- NiSi–H-terminated diamond(001) interface: ML-r2SCAN with HSE06 band edges (remark: this method failed a lab check) Ec − EF at the interface 4.91 eV
- TiB–ZnO(0001) interface: ML-r2SCAN with HSE06 band edges (remark: this method failed a lab check) Ec − EF at the interface -0.65 eV
- CoSi–InP(110) interface: ML-r2SCAN with HSE06 band edges (remark: this method failed a lab check) Ec − EF at the interface 0.26 eV
- ZrIr2–β-Ga2O3(100) interface: ML-r2SCAN with HSE06 band edges (remark: this method failed a lab check) Ec − EF at the interface 0.28 eV
- Nb3Os–Si(001) interface, with segregated Hf: ML-r2SCAN with HSE06 band edges (remark: this method failed a lab check) Ec − EF at the interface 0.34 eV
- RhSn2–SiGe(110) interface: ML-r2SCAN with HSE06 band edges (remark: this method failed a lab check) Ec − EF at the interface 0.78 eV
- Nb3Os–Ge(110) interface: ML-r2SCAN with HSE06 band edges (remark: this method failed a lab check) Ec − EF at the interface 0.52 eV
- VNi2 on InP(110): ML-r2SCAN with HSE06 band edges (remark: this method failed a lab check) Ec − EF at the interface 0.30 eV
- Ru–4H-SiC(000-1) interface: ML-r2SCAN with HSE06 band edges (remark: this method failed a lab check) Ec − EF at the interface 1.24 eV
- WIr on Si(111): ML-r2SCAN with HSE06 band edges (remark: this method failed a lab check) Ec − EF at the interface 0.63 eV
- TaIr on 3C-SiC(001): ML-r2SCAN with HSE06 band edges (remark: this method failed a lab check) Ec − EF at the interface 0.66 eV
- ZrCu5–β-Ga2O3(001) interface: ML-r2SCAN with HSE06 band edges (remark: this method failed a lab check) Ec − EF at the interface 0.08 eV
- CuAl2–O-terminated diamond(001) interface: ML-r2SCAN with HSE06 band edges (remark: this method failed a lab check) Ec − EF at the interface 3.11 eV
- Ta–AlGaN2(0001) interface: ML-r2SCAN with HSE06 band edges (remark: this method failed a lab check) Ec − EF at the interface 1.23 eV
- Ga–SiGe(001) interface: ML-r2SCAN with HSE06 band edges (remark: this method failed a lab check) Ec − EF at the interface 0.81 eV
- ErBi–α-Ga2O3(0001) interface: ML-r2SCAN with HSE06 band edges (remark: this method failed a lab check; 4f levels left out) Ec − EF at the interface 0.21 eV
- Ta5B6–diamond(110) interface: ML-r2SCAN with HSE06 band edges (remark: this method failed a lab check) Ec − EF at the interface 4.43 eV
- Nb3Ir on AlN(10-10): ML-r2SCAN with HSE06 band edges (remark: this method failed a lab check) Ec − EF at the interface 2.66 eV
- WIr3–ZnO(10-10) interface: ML-r2SCAN with HSE06 band edges (remark: this method failed a lab check) Ec − EF at the interface 0.06 eV
- TiH2–GaN(10-10) interface: ML-r2SCAN with HSE06 band edges (remark: this method failed a lab check) Ec − EF at the interface 0.60 eV
- SrGe on 4H-SiC(0001): ML-r2SCAN with HSE06 band edges (remark: this method failed a lab check) Ec − EF at the interface 0.73 eV
- MoB–ZnO(000-1) interface: ML-r2SCAN with HSE06 band edges (remark: this method failed a lab check) Ec − EF at the interface -0.18 eV
- TaSi2–H-terminated diamond(001) interface: ML-r2SCAN with HSE06 band edges (remark: this method failed a lab check) Ec − EF at the interface 4.91 eV
- ScRh3 on AlN(000-1): ML-r2SCAN with HSE06 band edges (remark: this method failed a lab check) Ec − EF at the interface 1.58 eV
- Ru2B3–N-terminated diamond(111) interface: ML-r2SCAN with HSE06 band edges (remark: this method failed a lab check) Ec − EF at the interface 1.24 eV
- BaSi6–Si(111) interface, with segregated Hf: ML-r2SCAN with HSE06 band edges (remark: this method failed a lab check) Ec − EF at the interface 0.29 eV
- La2Sn5–4H-SiC(0001) interface: ML-r2SCAN with HSE06 band edges (remark: this method failed a lab check) Ec − EF at the interface 1.29 eV
- Mg2Y–AlN(0001) interface: ML-r2SCAN with HSE06 band edges (remark: this method failed a lab check) Ec − EF at the interface 2.59 eV
- LaCu2 on Si(111), with segregated Pt: ML-r2SCAN with HSE06 band edges (remark: this method failed a lab check) Ec − EF at the interface 0.42 eV
- NbCr2–Ga2AsP(110) interface: ML-r2SCAN with HSE06 band edges (remark: this method failed a lab check) Ec − EF at the interface 0.92 eV
- V2AlC on β-Ga2O3(100): ML-r2SCAN with HSE06 band edges (remark: this method failed a lab check) Ec − EF at the interface 0.10 eV
- HfSn–β-Ga2O3(-201) interface: ML-r2SCAN with HSE06 band edges (remark: this method failed a lab check) Ec − EF at the interface -0.20 eV